Estimated by a model fitted to DFT

* alpha-Al2O3, defect pair of the Ni interstitial and the Li interstitial: surrogate DFT-HSE06 Eb for (Li_i–Ni_i)[0] formed from Li_i[+] + Ni_i[-] (positive = bound) 1.07 eV
* monoclinic HfO2 (P21/c), Lu on Hf's site next to N on O's site: ML-predicted DFT-HSE06 (remark: shallow levels aren't counted) transition level ε(2+/+) measured from the VBM 1.53 eV
* hexagonal BN, defect pair of a Ti substitutional on B and a Sr substitutional on B: ML-predicted DFT-HSE06 Eb for neutral defects (positive = bound) 2.69 eV
* wurtzite GaN (P63mc), I on N's site next to interstitial Be: ML-DFT-HSE06 (remark: shallow levels aren't counted) transition level ε(2+/0) measured from the VBM 3.07 eV
* zincblende AlAs, defect pair of a Be substitutional on Al and a Ba substitutional on Al: ML-predicted DFT-HSE06 Eb for Fermi level at the conduction band minimum (positive = bound) -0.02 eV
* 4H-SiC (P6_3mc, hexagonal), defect pair of a vanadium substitutional on Si and a Ti substitutional on Si: surrogate DFT-HSE06 Eb for neutral defects (positive = bound) 0.21 eV
* wurtzite ZnO, defect pair of a Zn self-interstitial and a Ta substitutional on Zn: ML-predicted DFT-HSE06 Eb for (Ta_Zn–Zn_i)[3+] formed from Ta_Zn[+] + Zn_i[2+] (positive = bound) -0.79 eV
* ordered Hf0.5Zr0.5O2 (Pc, monoclinic), defect pair of a Cd substitutional on Hf and a B substitutional on Hf, alloy in an ordered configuration: estimated DFT-HSE06 Eb for neutral defects (positive = bound) 1.27 eV
* rocksalt MgO, defect pair of a Mg self-interstitial and a Sn substitutional on Mg: ML-predicted DFT-HSE06 (remark: shallow levels aren't counted) transition level ε(4+/2+) measured from the VBM 3.36 eV
* zircon-type HfSiO4, I–vacancy pair moving on the O sublattice, charge state +3: estimated DFT-r2SCAN migration barrier 3.38 eV
* InGaZnO4 (P2/m), Ta migration by the interstitial mechanism, ordered crystalline, charge +2: ML-predicted DFT-r2SCAN migration barrier 1.1 eV
* diamond-cubic Si, diffusion of interstitial Zr, charge state +2: ML-DFT-r2SCAN migration barrier 1.87 eV
* cubic Y2O3 (Ia-3), Nb on Y's site next to P on O's site: ML-DFT-HSE06 (remark: shallow levels aren't counted) transition level ε(0/-) measured from the VBM 4.49 eV
* monoclinic ZrO2 (P21/c), B on Zr's site next to Mn on Zr's site: ML-DFT-HSE06 (remark: shallow levels aren't counted) transition level ε(3-/4-) measured from the VBM 5.1 eV
* zincblende GaAs (F-43m, cubic), defect pair of a Nb substitutional on Ga and a Hf substitutional on Ga: estimated DFT-HSE06 Eb for (Hf_Ga–Nb_Ga)[3+] formed from Hf_Ga[+] + Nb_Ga[2+] (positive = bound) -0.52 eV
* β-Ga2O3 (C2/m, monoclinic), defect pair of a Mo substitutional on Ga and an I substitutional on O: estimated DFT-HSE06 Eb for (I_O–Mo_Ga)[+] formed from I_O[+] + Mo_Ga[0] (positive = bound) 0.2 eV
* SiO2 (P3221), Cu migration by the interstitial mechanism, α-quartz, charge -1: ML-DFT-HSE06 migration barrier 0.21 eV
* zinc-blende GaP (F-43m), Sn on Ga's site next to interstitial K: estimated DFT-HSE06 (remark: shallow levels aren't counted) transition level ε(2+/0) measured from the VBM 2.1 eV
* rutile SnO2, defect pair of a Ta substitutional on Sn and a Mo substitutional on Sn: ML-estimated DFT-HSE06 (remark: shallow levels aren't counted) transition level ε(2+/+) measured from the VBM 2.23 eV
* wurtzite AlN (P6_3mc, hexagonal), defect pair of an O substitutional on N and an I substitutional on N: ML-predicted DFT-HSE06 Eb for (I_N–O_N)[3+] formed from I_N[2+] + O_N[+] (positive = bound) -0.77 eV
* garnet Y3Al5O12, S–vacancy pair moving on the O sublattice, charge state +2: ML-estimated DFT-r2SCAN migration barrier 1.73 eV
* ZrSiO4 (I4_1/amd, tetragonal), defect pair of the Cr interstitial and a Cl substitutional on O: ML-estimated DFT-HSE06 (remark: shallow levels aren't counted) transition level ε(4+/3+) measured from the VBM 1.37 eV
* Ge-I, defect pair of the Cu interstitial and the Cr interstitial: ML-predicted DFT-HSE06 (remark: shallow levels aren't counted) transition level ε(2+/+) measured from the VBM 0.31 eV
* α-quartz GeO2, N–vacancy pair moving on the O sublattice, charge state +3: ML-predicted DFT-r2SCAN migration barrier 2.48 eV